Learned estimates of DFT results for known or invented materials (not calculations).

Q: What does ML-r2SCAN+rVV10 give for LiPd(10-11) (P-6m2) on a titanium dioxide (101) (I4_1/amd) substrate (remark: this method failed a lab check)?
A: The W_sep is 1.47 J/m².